Machine-learning estimates, not calculations

* BN (space group F-43m), Au interstitial, q = -1, zinc-blende: ML-r2SCAN migration barrier 2.67 eV
* GaSb, vacancy-assisted Hf on Ga sites (with V_Ga) in charge state -2, zinc-blende: ML-estimated r2SCAN migration barrier 1.97 eV
* TiO2, Ta_i carrying total charge +5, anatase: ML-estimated r2SCAN diffusion barrier 2.33 eV
* BAs (space group F-43m), I(i) carrying total charge -1, zinc-blende: ML-predicted r2SCAN hopping barrier for long-range diffusion 1.67 eV
* Si, Ni on the Si site paired with a Si vacancy [0], diamond-cubic: surrogate HSE06 migration barrier 1.39 eV
* SiGe, ordered as zinc blende (the real alloy is random), Co on interstitial sites with charge +1: estimated r2SCAN activation energy for migration 0.59 eV
* zinc-blende ZnSe, diffusing Mo interstitials with charge 0: surrogate HSE06 migration barrier 1.14 eV
* TiC (space group Fm-3m), Zn_Ti–V_Ti complex, rock-salt: ML-predicted r2SCAN migration barrier 4.83 eV
* CdTe, Ti in interstitial configuration, q = 0, zinc-blende: ML-predicted HSE06 migration enthalpy 0.91 eV
* monoclinic HfO2, Au interstitial carrying total charge +2: ML-HSE06 hopping barrier for long-range diffusion 3.33 eV
* TaN (space group P-6m2), Mn migration by the vacancy mechanism, WC-type, on N's site, paired with a vacancy of N: ML-estimated r2SCAN migration barrier 4.8 eV
* Ge (space group Fd-3m), Ag in interstitial configuration carrying total charge +2, diamond-cubic: estimated r2SCAN migration barrier 0.34 eV